Learned estimates of DFT results for possibly hypothetical materials (not simulated directly):

We ran ML-HSE06 + spin-orbit coupling on the junction between Ge and Al0.1875Ga0.8125As0.875P0.125 grown on GaAs(001) (remark: this method failed a lab check) and found that its VBO (first layer − the second layer) is 0.73 eV.